Estimated by a model fitted to DFT

P42/mnm RuO2(101) on P4/nmm ZrSiS(001) was studied in ML-predicted r²SCAN+rVV10, where its work of separation W_sep equals 0.66 J/m². Cmce Ga(111) on Pmn21 WTe2(001) was studied in ML-predicted r²SCAN+rVV10, where its work of separation W_sep equals 0.57 J/m².